ML-r2SCAN+rVV10 with HSE06 band edges predicts that a HfS₃(001)/AlF₃(0001) heterostructure has a valence band offset ΔE_v (positive if lower in AlF₃) of 6.47 eV. ML-r2SCAN and r2SCAN+rVV10 predicts that Rb1 Se2 Tl1 (I4/mcm) has a static relative permittivity of 11.0. ML-r²SCAN gives the Sr_I + I_Sr antisite pair in I1 O6 Rb1 Sr2 (R-3) (charge: 0) a close anti-site pair energy of 5.94 eV. ML-r²SCAN predicts that Fe16 Mn2 Ni2 Rh1 Te20 (Cm) (remark: without LO-TO splitting) has a top zone-centre optical mode of 256 cm⁻¹. ML-RPBE gives the (001) surface of Ni2VSn (Cmcm) a H adsorption energy (RPBE) of -0.59 eV. ML-r2SCAN with HSE06's shift predicts that amorphous Si₃₅.₄Zn₂.₃O₄₁.₂N₂₁.₂ (remark: a learned potential made the glass; this method failed a lab check) has an estimated Tauc gap of 5.05 eV. ML-r2SCAN+U+rVV10 gives Ac3 Co2 O12 Zn6 (P3m1) a G of 37.2 GPa. ML-r2SCAN+rVV10 gives the point defect Vac(Bi)[0] in Ba5 Bi5 Sn2 (C2/m) (Bi-rich) an E_form of 0.62 eV.